Machine-learning estimates, not calculations

{"formula": "Si2N2O", "sg": "Cmc21", "case": "Na on Si's site next to interstitial Li", "xc": "estimated HSE06", "remark": "shallow levels aren't counted", "transition level above valence band (-1/-2) [eV]": 2.45}
{"formula": "alpha-alumina", "case": "Li interstitial defect paired with As replacing Al", "xc": "surrogate HSE06", "remark": "shallow levels aren't counted", "transition level above valence band (-2/-3) [eV]": 7.66}